Rough figures, taken from calculations and perturbed at random.

Density functional theory with approximate r²SCAN+rVV10 with HSE06 band edges puts the electron barrier from the lower sheet into the upper for monolayer HfS₃ stacked on monolayer WSi₂N₄ at about -1.15 eV.
The partition energy (inside Si0.75Ge0.25 less inside Si) for boron occupying Ge or Si lattice sites at the interface of Si₀.₇₅Ge₀.₂₅ on (001)-oriented silicon (1.69×10¹⁴ per cm²) (remark: the alloy is an ordered stand-in), according to approximate r2SCAN, is about -0.2 eV.
The metastable transition level above valence band (-1/-2) for a Ca–N defect pair (Ca_Zr–N_O) in monoclinic O₂Zr (remark: Ca_Zr–N_O(-1) has rearranged away from the named sites; the host may rearrange around Ca_Zr–N_O(-1)), according to approximate r2SCAN, is 1.9 eV.
For P-4m2 AlGaAs2(112) [zincblende (110)] on P63/mmc Al5C3N(0001), we find the approximate r²SCAN+rVV10 with HSE06 band edges conduction offset (film less substrate) to be -0.79 eV.
Property: conduction offset (film less substrate); system: the orthorhombic Rh₂S₃(001)/cubic Y₃Al₅O₁₂(110) interface; approximate r²SCAN+rVV10 with HSE06 band edges value: about -3.67 eV.
Property: upper bound on the migration barrier (within the (1 0 0) plane); system: Hf migration by the interstitial mechanism in Ga2O3 (C2/m, β-phase, charge +4) (remark: In r2SCAN a form with the displaced host atom further from the guest, or the host further rearranged, lies up to 0.4 eV below the lowest compact form); approximate r2SCAN value: 2.3 eV.
